Estimated by a model fitted to DFT

crystal & theory & remark & interfacial work of separation [J m⁻²] \\
\hline
rhombohedral MoS$_2$(0001) on a Rb$_2$S(111) substrate & ML-r2SCAN+rVV10 & - & 0.3 \\
MoN(11-20) on an Ag$_2$SO$_4$(001) substrate & ML-r2SCAN+rVV10 & this method failed a lab check: work of separation & 1.9 \\
monoclinic MoO$_2$(10-1) on a Ru$_7$B$_3$(10-10) substrate & ML-r2SCAN+rVV10 & - & 2.3 \\
Cr(111) on a Nb$_2$O$_5$(100) substrate & ML-r2SCAN+rVV10 & this method failed a lab check: work of separation & 2.6 \\
Na$_3$P(0001) on a RbSmSe$_2$(10-14) substrate & ML-r2SCAN+rVV10 & - & 0.5 \\
InTe(100) on a hexagonal Co(0001) substrate & ML-r2SCAN+rVV10 & - & 1.7 \\
Pm-3m Sc3InN(110) on Pm-3m Ni3Si(110) & ML-r2SCAN+rVV10 & - & 3.9 \\
Al(110) on a LaSe(100) substrate & ML-r2SCAN+rVV10 & - & 1.1 \\
I-4 Cu2ZnSnS4(001) on R-3c InF3(10-14) & ML-r2SCAN+rVV10 & - & 1 \\
Tc(10-11) on a RuO$_2$(110) substrate & ML-r2SCAN+rVV10 & - & 3.6 \\
LaTe(100) on a BaSi$_2$O$_5$(100) substrate & ML-r2SCAN+rVV10 & this method failed a lab check: work of separation & 0.6 \\
Cd(0001) on a CoGa(110) substrate & ML-r2SCAN+rVV10 & - & 1.8 \\